Read every value below as a machine-learned estimate of what the stated method would give, not as a calculation or measurement. Some random noise has been added.

Estimated r2SCAN predicts the film-substrate work of separation (including relaxation, with the impurity remaining on the surface where it is more stable) for the Rh (001)/ScPO4 (100) interface after the addition of an amount of hydrogen equivalent to 0.81 ML (remark: not checked against measurements) to be about 0.08 J m-2.
Method: estimated HSE06; property: overall cluster binding energy (all species neutral, positive when more stable than the fully separated parts); structure: the dopant-decorated vacancy S2V in diamond cubic Si (Fd-3m); value: 5.5 eV.
For the Cd_Si-Pd_Si complex in diamond cubic elemental silicon, the estimated HSE06 binding energy (positive if they attract) (between neutral defects) is 1.3 eV.
For reference, the estimated HSE06 binding energy Eb (neutral defects, positive if bound) for platinum in an interstitial position neighboring substitutional hafnium on the titanium site (Pt_i–Hf_Ti) in anatase TiO2 (I41/amd) is 0.67 eV.
Estimated HSE06 predicts the association energy for neutral defects (isolated defects minus complex) for a Sn substitutional next to a Ga substitutional in Ge to be 0.5 eV.
The estimated HSE06 result for the pairing energy (neutral defects, positive means attraction) of a Si vacancy neighboring Hf incorporated on the Si sublattice in 3C-SiC (F-43m) is 0.4 eV.
According to estimated r2SCAN, the interface segregation energy (lowest-energy interface site minus semiconductor bulk site) for an extra platinum atom between lattice sites at the interface of Ca on Si (111) (remark: an idealized interface) equals -3.4 eV.
Density functional theory with estimated r2SCAN puts the relaxed interfacial work of separation for W (110) bonded to NaF (001) with 0.92 ML of manganese in between (remark: not checked against measurements) at about 0.7 J m-2.
According to estimated HSE06, the pair binding energy (neutral defects, energy released on pairing) for Al on Hf's site next to Mn on Hf's site in monoclinic HfO2 (P21/c) equals 1.09 eV.
Within estimated HSE06, the total binding energy (fully separated minus clustered, neutral charge states throughout) for a complex of one vacancy and three In and one Zn on adjoining lattice sites in α-Ge comes to 4.2 eV.
The estimated HSE06 functional places the pair binding energy (energy released on pairing) for neutral defects for antimony substituting for hafnium next to the zinc interstitial in HfZrO4 (Pc, chemically ordered alloy) at 1.2 eV.
Note on Au on Si's site next to N on Ge's site in zinc-blende SiGe (F-43m, an ordered alloy): association energy (> 0 is attractive) for neutral defects with estimated HSE06 is 1.86 eV.
[estimated HSE06] The total binding energy (energy released on assembling the neutral cluster from isolated neutral defects) for a single Mg2BeV defect in Ge is about 3.5 eV.
Estimated HSE06 predicts the binding energy of the complex (neutral defects, energy cost of separating the pair) for barium substituting for silicon paired with ruthenium substituting for silicon in zinc-blende Si0.5Ge0.5 (an ordered alloy) to be 0.40 eV.
Result for an interstitial tungsten atom at the buried interface of PdSn3-covered Si (001) (remark: an idealized interface), estimated r2SCAN level, segregation energy (negative when the best interface site is more stable than a site inside the semiconductor): -1.45 eV.
Within estimated HSE06, the binding energy of the complex for neutral defects (> 0 is attractive) for the (Re_Al + V_As) complex in zinc-blende AlAs comes to 1.0 eV.
For a system consisting of a hafnium interstitial adjacent to barium incorporated on the silicon sublattice in zinc-blende Si<sub>0.5</sub>Ge<sub>0.5</sub> (F-43m, an ordered alloy), the estimated HSE06 binding energy (positive if they attract) (between neutral defects) is 2.62 eV.
For Cr on Ge's site next to interstitial Cl in diamond-cubic Ge (Fd-3m), the estimated HSE06 binding energy (positive if bound) for neutral defects is 1.3 eV.
